Estimates for ideal, clean interfaces

{"formula": "I4/mmm WSi2(101) on Cmcm CrB(010)", "xc": "ML-predicted r2SCAN+rVV10", "work of separation (WoS) [J m-2]": 4.38}
{"formula": "P63/mmc TaS2(0001) on P63/mmc Ho(0001)", "xc": "ML-predicted r2SCAN+rVV10", "work of separation (WoS) [J m-2]": 3.07}
{"formula": "Au(001)/TaB(111) (CrB structure) interface", "xc": "ML-predicted r2SCAN+rVV10", "remark": "this method has passed no lab check, and failed one on pairs that react", "interfacial cleavage energy [J m-2]": 3.3}
{"formula": "Ba(110) on La2SiO5(100) (X1 oxyorthosilicate structure)", "xc": "ML-predicted r2SCAN+rVV10", "remark": "this method failed a lab check: a work of adhesion's change between two substrates", "interfacial cleavage energy [J m-2]": 0.8}
{"formula": "R-3m KLaS2(0001) on P-62m CaAgAs(0001)", "xc": "ML-predicted r2SCAN+rVV10", "work of separation (WoS) [J m-2]": 1.01}
{"formula": "Pm-3m LaPd3(100) on I-4 Cu2ZnGeTe4(001)", "xc": "ML-predicted r2SCAN+rVV10", "remark": "this method failed a lab check: work of separation", "work of separation (WoS) [J m-2]": 2.4}
{"formula": "Immm V3B4(001) on Fmmm Cs2P3(001)", "xc": "ML-predicted r2SCAN+rVV10", "remark": "this method failed a lab check: work of separation", "work of separation (WoS) [J m-2]": 0.26}
{"formula": "AlSb(110) [F-43m] grown on MgRh2O4(110) [Fd-3m]", "xc": "ML-predicted r2SCAN+rVV10", "work of separation (WoS) [J m-2]": 2.39}
{"formula": "I-42m Cu2HgSiTe4(001) on F-43m ZnTe(100)", "xc": "ML-predicted r2SCAN+rVV10", "work of separation (WoS) [J m-2]": 0.8}
{"formula": "Sn(110) [I41/amd] grown on Cr5B3(101) [I4/mcm]", "xc": "ML-predicted r2SCAN+rVV10", "work of separation (WoS) [J m-2]": 2.91}
{"formula": "Pm-3m BaMoO3(111) on P4132 Mo3Al2C(100)", "xc": "ML-predicted r2SCAN+rVV10", "work of separation (WoS) [J m-2]": 3.38}
{"formula": "P63/mmc V2GaC(0001) on P4/mmm FeNi(001)", "xc": "ML-predicted r2SCAN+rVV10", "work of separation (WoS) [J m-2]": 5.52}